Learned estimates of DFT results for real and hypothetical materials (not calculations)

Within ML-r2SCAN, Al₄Cd₃InAgSe₁₁ in P-1 is found to have a highest infrared-active longitudinal optical mode frequency of 410 cm⁻¹.